{"compound": "Sr2Rh3WGe4", "space_group": "P-4m2", "method": "ML-DFT (r2SCAN)", "bare conduction-electron plasma energy E_p [eV]": 3.36}
{"compound": "tetragonal NiPr2O4", "space_group": "No. 139", "method": "ML-r2SCAN+U", "energy difference from the first conduction band to the next with the same spin [eV]": 1.36}
{"compound": "PdAg4Hf5", "space_group": "No. 123", "method": "ML-DFT (r2SCAN)", "volume-normalised absorption cross-section of a small spherical particle in water over 400–700 nm [μm²/μm³]": 23.8}
{"compound": "Cr4HO6", "space_group": "No. 146", "method": "ML-r2SCAN+U", "density of states effective mass of holes [m₀]": 12.6}
{"compound": "InCdAgS3", "space_group": "No. 21", "method": "ML-DD-r2SCANH with spin-orbit coupling", "offset of the lowest direct gap above the band gap computed with DD-r²SCANH [eV]": 0.000}
{"compound": "ZnPtHfSc", "space_group": "No. 191", "method": "ML-DFT (r2SCAN)", "absorptive part of the interband relative permittivity at 0.75 eV": 45.7}
{"compound": "InCoRhSn", "space_group": "F-43m", "method": "ML-DFT (r2SCAN)", "Re(ε) at 633 nm": 5.2}
{"compound": "junction between InP1−xSbx (x = 0.25) and AlAs1−xSbx (x = 0.75) on GaAs(001)", "method": "ML-HSE06 + SOC", "predicted band gap of InP0.75Sb0.25 [eV]": 0.65}
{"compound": "La7PoTe8H7Se", "space_group": "P63/mmc", "method": "ML-r2SCANh", "cell volume per atom [A^3/atom]": 25.0}
{"compound": "Pd4MgLa", "space_group": "No. 123", "method": "ML-DFT (r2SCAN)", "absorptive part of the interband relative permittivity at 0.5 eV": 31.9}
{"compound": "SiSbP", "space_group": "No. 44", "method": "ML-r2SCAN+rVV10", "resistivity–mean free path product along the best axis [×10⁻¹⁶ Ω m²]": 14.7}
{"compound": "CuGa", "space_group": "I-43d", "method": "ML-DFT (r2SCAN)", "lightness in the CIE L*a*b* color space": 89.2}